Approximate values from a learned model for known or invented materials (not calculations):

Within ML-r2SCAN+U+rVV10, ZrCl₂ [P3̄m1, no. 164] (at T = 300 K) is found to have a percent of lattice heat conduction due to interband phonon tunneling of 0.3.
Within ML-r²SCAN, NiLa₆Ge₂S₁₄ [P3, no. 143] is found to have a minimum lattice thermal conductivity κ_min of 0.691 W/mK.